These calculated values have been blurred a little, so none is exact

Task: estimate the approximate HSE06 result for C on the O sublattice directly beside one Sr atom in place of a host Hf atom in HfO2 (Pca21).
Answer: thermodynamic -1/-2 level above the valence band 3.21 eV

Task: estimate the approximate HSE06 result for a complex of Ga occupying one Zr site and Si substituting for Zr at nearest-neighbour separation in monoclinic ZrO2 (P21/c) (remark: the host may rearrange around Ga_Zr–Si_Zr(+1); the host may rearrange around Ga_Zr–Si_Zr(+2)).
Answer: ε(+2/+1) above the valence band maximum 0.43 eV